Surrogate-model predictions.

We ran ML-r2SCAN + SOC on ZnMoO4 (C2/m) and found that its conduction-band spin splitting is 0 meV.
When CaLa7VB6O23 (Aem2) is calculated with ML-r2SCAN + SOC, the conduction-band spin splitting is 0 meV.
We ran ML-r2SCAN + SOC on C6H4MoN6O8Zn2 (I-42m) and found that its conduction-band spin splitting is 0 meV.
We ran ML-r2SCAN + SOC on RhBr2F (Pmmn) and found that its conduction-band spin splitting is 0 meV.
When La7BiAuTa7O32 (P1) is calculated with ML-r2SCAN + SOC, the conduction-band spin splitting is 3 meV.
When C14H14F6N2O6S2 (P-1) is calculated with ML-r2SCAN + SOC, the conduction-band spin splitting is 0 meV.
We ran ML-r2SCAN + SOC on CaMnF4 (Cmc2_1) and found that its conduction-band spin splitting is 0 meV.
When C4H7SbO2S2 (Fdd2) is calculated with ML-r2SCAN + SOC, the conduction-band spin splitting is 7 meV.
We ran ML-r2SCAN + SOC on CaCeSi2O7 (C2) and found that its conduction-band spin splitting is 7 meV.
We ran ML-r2SCAN + SOC on KLi2InF6 (R3) and found that its conduction-band spin splitting is 0 meV.
We ran ML-r2SCAN + SOC on K2TiSi6O15 (P2_1) and found that its conduction-band spin splitting is 0 meV.
We ran ML-r2SCAN + SOC on CdY2Cl4 (Pbam) and found that its conduction-band spin splitting is 0 meV.
We ran ML-r2SCAN + SOC on ZnSnP14 (Pnma) and found that its conduction-band spin splitting is 0 meV.
We ran ML-r2SCAN + SOC on CaCSi2O7 (R3m) and found that its conduction-band spin splitting is 0 meV.
When LaSnAgS3 (P2_12_12_1) is calculated with ML-r2SCAN + SOC, the conduction-band spin splitting is 12 meV.
When C11H10F2O2 (P-1) is calculated with ML-r2SCAN + SOC, the conduction-band spin splitting is 0 meV.